Task: estimate the ML-DFT (r2SCAN) result for tetragonal PrRh2B2Ba in I4/mmm.
Answer: second-order elastic constant C11 193 GPa

Task: estimate the ML-DFT (r2SCAN) result for V5Zn in Cmmm.
Answer: second-order elastic constant C11 210 GPa

Q: What does ML-DFT (r2SCAN) give for tetragonal La2AgAu3Al4 in P-4m2?
A: The second-order elastic constant C11 is 161 GPa.

Task: estimate the ML-DFT (r2SCAN) result for tetragonal V4MnGe3 in I4/mcm.
Answer: second-order elastic constant C11 272 GPa

Q: What does ML-DFT (r2SCAN) give for cubic Ta5TeS in F-43m?
A: The second-order elastic constant C11 is 230 GPa.

Task: estimate the ML-DFT (r2SCAN) result for hexagonal NdGaAl in P6_3/mmc.
Answer: second-order elastic constant C11 170 GPa

Q: What does ML-DFT (r2SCAN) give for LaRhZnGe2 in I-4m2?
A: The second-order elastic constant C11 is 167 GPa.

Q: What does ML-DFT (r2SCAN) give for monoclinic BaTaF7 in P2_1/m?
A: The second-order elastic constant C11 is 76 GPa.

Q: What does ML-DFT (r2SCAN) give for FeNiInAl in P4mm?
A: The second-order elastic constant C11 is 190 GPa.

Task: estimate the ML-DFT (r2SCAN) result for orthorhombic Ti2MgSn in Cmcm.
Answer: second-order elastic constant C11 144 GPa

Task: estimate the ML-DFT (r2SCAN) result for NaGeB6 in Cmcm.
Answer: second-order elastic constant C11 358 GPa

Q: What does ML-r²SCAN+rVV10 give for orthorhombic Ra3Sr4Ca2Te6S3 in Immm?
A: The second-order elastic constant C11 is 72 GPa.

Task: estimate the ML-DFT (r2SCAN) result for cubic TiRuNiTe in F-43m.
Answer: second-order elastic constant C11 214 GPa

Task: estimate the ML-DFT (r2SCAN) result for hexagonal ScOs2BC2 in P6_3/mmc.
Answer: second-order elastic constant C11 484 GPa

Task: estimate the ML-r²SCAN+rVV10 result for triclinic C12H40P2Mn3N8S8 in P-1.
Answer: second-order elastic constant C11 32 GPa

Task: estimate the ML-DFT (r2SCAN) result for orthorhombic HfTi4SiSb in Ama2.
Answer: second-order elastic constant C11 224 GPa

Q: What does ML-DFT (r2SCAN) give for tetragonal La4Ga9Fe5Cu6 in P4_2/mcm?
A: The second-order elastic constant C11 is 151 GPa.

Q: What does ML-r²SCAN+rVV10 give for orthorhombic Ca2MgBiSb in Cmc2_1?
A: The second-order elastic constant C11 is 91 GPa.

Q: What does ML-DFT (r2SCAN) give for Mn6Ga2CN in Fm-3m?
A: The second-order elastic constant C11 is 236 GPa.

Q: What does ML-DFT (r2SCAN) give for monoclinic Co3RuB5 in Cm?
A: The second-order elastic constant C11 is 456 GPa.

Task: estimate the ML-DFT (r2SCAN) result for tetragonal HfTi2Zn in P4mm.
Answer: second-order elastic constant C11 176 GPa

Q: What does ML-DFT (r2SCAN) give for monoclinic Al4GeSe8 in Cm?
A: The second-order elastic constant C11 is 62 GPa.

Q: What does ML-DFT (r2SCAN) give for monoclinic TlLi3S2 in C2/m?
A: The second-order elastic constant C11 is 60 GPa.

Q: What does ML-DFT (r2SCAN) give for orthorhombic Li2Pd3Au7 in Fmmm?
A: The second-order elastic constant C11 is 172 GPa.

Task: estimate the ML-DFT (r2SCAN) result for tetragonal Sb4NiAl in I422.
Answer: second-order elastic constant C11 108 GPa

Task: estimate the ML-r²SCAN+rVV10 result for trigonal CaHf8S16 in P-3m1.
Answer: second-order elastic constant C11 141 GPa

Task: estimate the ML-DFT (r2SCAN) result for IrNi5 in P-62m.
Answer: second-order elastic constant C11 377 GPa

Q: What does ML-DFT (r2SCAN) give for orthorhombic Nd2MnMoO6 in C222_1?
A: The second-order elastic constant C11 is 238 GPa.

Task: estimate the ML-DFT (r2SCAN) result for theta-Cr7Al45.
Answer: second-order elastic constant C11 197 GPa

Task: estimate the ML-DFT (r2SCAN) result for orthorhombic MgCuGa2 in Cmcm.
Answer: second-order elastic constant C11 147 GPa

Task: estimate the ML-r²SCAN+rVV10 result for rhombohedral RbYSe2 in R-3m.
Answer: second-order elastic constant C11 79 GPa

Task: estimate the ML-DFT (r2SCAN) result for monoclinic YNiCu11 in C2/m.
Answer: second-order elastic constant C11 222 GPa